Rough figures, taken from calculations and perturbed at random.

Modelling Sr on La's site next to Y on La's site in hexagonal La2O3 (P-3m1) with approximate HSE06, one finds that the pairing energy for neutral defects (isolated defects minus complex) is about 0.7 eV.
In approximate HSE06, the pairing energy for neutral defects (isolated defects minus complex) associated with v(Al)-O(As) in AlAs (remark: v_Al can rearrange into a lower defect) is 2.5 eV.
Question: For Cl(Te)-Cl(Te) in CdTe (remark: the host may rearrange around Cl_Te–Cl_Te(0)), what is the pairing energy for neutral defects (isolated defects minus complex) in approximate HSE06? Answer: about -0.2 eV.
The entry for Mg(Zn)-Ga(Zn) in OZn records the approximate HSE06 pairing energy for neutral defects (isolated defects minus complex) as about -0.2 eV.
Turning to F on O's site next to F on O's site in monoclinic ZrO2 (P21/c), the approximate HSE06 pairing energy for neutral defects (isolated defects minus complex) amounts to 0.19 eV.
In the approximate HSE06 description of Mn(Ga)-Be(Ga) in GaN, the pairing energy for neutral defects (isolated defects minus complex) is about 1.0 eV.
The approximate HSE06 number for the pairing energy for neutral defects (isolated defects minus complex) of Zr(Hf)-Ta(Hf) in monoclinic HfO2 is 0.12 eV.
Result for H(i)-Al(Ga) in GaInO4Zn (P2/m, compositionally ordered alloy), approximate HSE06 level, pairing energy for neutral defects (isolated defects minus complex): about 0.06 eV.
For the pairing energy for neutral defects (isolated defects minus complex) for Ta(Zr)-C(O) in baddeleyite (O2Zr), the approximate HSE06 value is 2.13 eV.
